Estimated by a model fitted to DFT

| Formula | System | Functional | Energy gain upon Ca_Al(+1) + In_Al(0) → Ca_Al–In_Al(+1) [eV] |
|---|---|---|---|
| α-Al2O3 | Ca on Al's site next to In on Al's site | ML-HSE06 | 0.15 |